formula & symmetry & functional & remark & highest zone-center phonon [cm⁻¹] \\
\hline
K$_{2}$HfCr$_{4}$O$_{14}$·2H$_{2}$O & P-1 & ML-r²SCAN & without LO-TO splitting & 3694 \\
LaMoO$_{4}$ & P2/c & ML-r²SCAN & without LO-TO splitting & 787 \\